Task: estimate the ML-r2SCAN meta-GGA result for Au4 Hf5 Mo3 Ni18 [No. 187].
Answer: characteristic Debye temperature Θ 358 K

Task: estimate the ML-r2SCAN meta-GGA result for Cu2 Ti1 Zn2 [No. 12].
Answer: characteristic Debye temperature Θ 344 K